Approximate values from a learned model for known or invented materials (not first-principles results)

When amorphous Al79Sr12La9 oxide is calculated with ML-r2SCAN with HSE06's shift (remark: a learned potential made the glass; this method failed a lab check), the estimated Tauc gap is 6.02 eV. When a-As₈Ga₁₉S₇₃ is calculated with ML-r2SCAN with HSE06's shift (remark: a learned potential made the glass; this method failed a lab check), the estimated Tauc gap is 2.02 eV. When a-K₀.₉₂La₀.₀₈O₀.₅₈ is calculated with ML-r2SCAN with HSE06's shift (remark: a learned potential made the glass; this method failed a lab check), the estimated Tauc gap is 2.80 eV. When amorphous Zr39N24Sc21Hf16 oxide is calculated with ML-r2SCAN with HSE06's shift (remark: a learned potential made the glass; this method failed a lab check), the estimated Tauc gap is 4.21 eV. When a-Si₀.₆₅B₀.₂₆Zr₀.₀₉O₁.₈₇ is calculated with ML-r2SCAN with HSE06's shift (remark: a learned potential made the glass; this method failed a lab check), the estimated Tauc gap is 6.32 eV. We ran ML-r2SCAN with HSE06's shift on a-Si₀.₄₈Mg₀.₃₈Al₀.₁₄O₁.₅₅ (remark: a learned potential made the glass; this method failed a lab check) and found that its estimated Tauc gap is 5.95 eV. We ran ML-r2SCAN with HSE06's shift on amorphous Ta36Si26Hf22Ti16 oxide (remark: a learned potential made the glass; this method failed a lab check) and found that its estimated Tauc gap is 4.54 eV. We ran ML-r2SCAN with HSE06's shift on amorphous Ge11Te58Se31 (remark: a learned potential made the glass; this method failed a lab check) and found that its estimated Tauc gap is 0.76 eV.